Estimates from a network trained on simulations for known or invented materials (not simulated directly).

With ML-r2SCAN, we obtain for glassy La₂O₃-Al₂O₃-SiO₂ (26.1 mol% SiO₂ and 21.7 mol% Al₂O₃, balance La₂O₃) (remark: a learned potential made the glass) a ΔEf of -3.5 eV per atom.
Calculations on glassy HfO₂-Ta₂O₅-TiO₂ (20.2 mol% TiO₂ and 19 mol% Ta₂O₅, balance HfO₂) with ML-r2SCAN+rVV10 (remark: a learned potential made the glass) yield a gravimetric density of 8.1 g/cm^3.
With ML-r2SCAN+rVV10, we obtain for cubic Au(111) on a trigonal Sb₂Te(0001) substrate (remark: this method failed a lab check) a separation work of 1.0 J/m2.
With ML-r2SCAN, we obtain for Mo₂LiB₂(100) [#58] a vacuum work function of 3.5 eV.
Calculations on Mn₂ZrInNi [#123] with ML-r2SCAN yield an ωp of 3.1 eV.
With an ML model of the study of a defect (r2SCAN, against HSE06's band edges), we obtain for a substitutional Au impurity at the Al site (AuAl) in ordered In₀.₂₅Al₀.₇₅P [#215] (remark: further charges may be stable) a defect formation energy at mid-gap under the most favorable growth conditions of 1.8 eV.
With ML-r2SCAN, we obtain for glassy Ta₂O₅-SiO₂-Ga₂O₃ (26.1 mol% SiO₂ and 12.2 mol% Ga₂O₃, balance Ta₂O₅) (remark: a learned potential made the glass) a static relative permittivity of 14.
Calculations on Au(111)/rock salt-structured ScN(001) with ML-r2SCAN+rVV10 (remark: this method failed a lab check) yield an ideal work of separation (W_sep) of 1.3 J/m2.
Calculations on LuRu₂Al [#225] with ML-r2SCAN yield a bulk modulus of 169 GPa.
With ML-r2SCAN, we obtain for LiMg₂Fe₃O₄(BO₃)₂ [#55] an electron effective mass m* of 8 m₀.
With ML-r2SCAN+rVV10, we obtain for cubic NbC(100) on a triclinic HfZrO₄(001) [baddeleyite (001)] substrate (remark: this method failed a lab check) a separation work of 1.8 J/m2.
With ML-r2SCAN, we obtain for Fr₃TlGe₂O₆ [#216] a bulk modulus of 38 GPa.
Calculations on PtPbSn [#189] with ML-r2SCAN yield a modulus of rigidity (G) of 25 GPa.
Calculations on Cu₃TaTe₃S [#160] with ML-r2SCAN+rVV10 yield an effective mass of holes of 0.5 m₀.
Calculations on a-Si0.85B0.08Y0.07OxNy (N/(N+O) = 0.91) with ML-r2SCAN with HSE06's shift (remark: a learned potential made the glass; this method failed a lab check) yield an estimated band gap energy by the Tauc method of 4.3 eV.
With ML-r2SCAN+rVV10, we obtain for the As₂TeO₆ bilayer (remark: this method failed a lab check) an interfacial work of separation of 0.42 J/m2.
Calculations on Fm-3m NaI(110) on Pn-3m SiC2N4(111) with ML-r2SCAN+rVV10 (remark: this method failed a lab check) yield a separation work of 0.7 J/m2.
With ML-RPBE, we obtain for the (111) surface of CuMg2OsO6 [P21/c] a C adsorption energy (RPBE) of 3.0 eV.
With ML-HSE06 + spin-orbit coupling, we obtain for the In₀.₇₅Ga₀.₂₅As₀.₈₁₂₅P₀.₁₈₇₅–Zn₀.₂₅Cd₀.₂₅Mg₀.₅S heterointerface, (001) orientation, at the in-plane lattice constant of ZnSe (remark: this method failed a lab check) a conduction band offset Ec(Zn₀.₂₅Cd₀.₂₅Mg₀.₅S) − Ec(In₀.₇₅Ga₀.₂₅As₀.₈₁₂₅P₀.₁₈₇₅) of 0.7 eV.
With ML-r2SCAN+U, we obtain for RbCo₂F₆ [#12] an estimated energy band gap of 0.3 eV.
With ML-r2SCAN, we obtain for glassy Y₂O₃-HfO₂-ZrO₂ (37 mol% Y₂O₃ and 19.2 mol% ZrO₂, balance HfO₂) (remark: a learned potential made the glass) a static relative permittivity of 20.
Calculations on Ca₂AsTe [#194] with ML-r2SCAN yield an estimated energy band gap of 0.0 eV.
With ML-HSE06 + spin-orbit coupling, we obtain for the In₀.₈₁₂₅Ga₀.₁₈₇₅As₀.₈₇₅Sb₀.₁₂₅–Zn₀.₀₆₂₅Cd₀.₃₁₂₅Mg₀.₆₂₅Se heterointerface, (001) orientation, at the in-plane lattice constant of InP (remark: this method failed a lab check) a valence band offset Ev(In₀.₈₁₂₅Ga₀.₁₈₇₅As₀.₈₇₅Sb₀.₁₂₅) − Ev(Zn₀.₀₆₂₅Cd₀.₃₁₂₅Mg₀.₆₂₅Se) of 1.6 eV.
With ML-r2SCAN+rVV10, we obtain for amorphous Al47Hf45Si8 oxynitride with 30% N (remark: a learned potential made the glass) a Young's modulus of 163 GPa.
Calculations on Ta alloyed with Al (T = 450 K) with ML-r2SCAN yield a grain-boundary segregation free energy ΔG_seg of -0.6 eV.
Calculations on Co on Te's site in Mg2In2Te5 [C2] with ML-DD-RSH-CAM (remark: further charges may be stable) yield an acceptor level (0/-) above Ev of 1.6 eV.
With ML-r2SCAN, we obtain for Ca₂SbVO₆ [#36] a high-frequency dielectric constant of 3.8.
With an ML model of a learned potential, we obtain for glassy Se₆₀Te₂₃Si₁₇ a specific mass of 4.0 g/cm^3.
Calculations on glassy In₂O₃-Ga₂O₃-Bi₂O₃ (38 mol% Ga₂O₃ and 17 mol% Bi₂O₃, balance In₂O₃) with ML-r2SCAN (remark: a learned potential made the glass) yield a static relative permittivity of 16.
Calculations on a dilute Sb solute in In [Fm-3m] with ML-r2SCAN yield a solution energy referenced to the solute's elemental chemical potential of 0.4 eV.
With ML-r2SCAN, we obtain for ordered In₀.₅Al₀.₅S(0001) [#156] an ionization potential (IP) of 5.3 eV.
With ML-r2SCAN+rVV10, we obtain for glassy Ta₂O₅-HfO₂-MgO-Nb₂O₅ (34.1 mol% HfO₂, 17.8 mol% MgO and 7.4 mol% Nb₂O₅, balance Ta₂O₅) (remark: a learned potential made the glass) a Young's modulus of 103 GPa.